| Crystal | Space group | Functional | ωp [eV] |
|---|---|---|---|
| Ag3Co2Zn4 | #12 | ML-r2SCAN | 4.75 |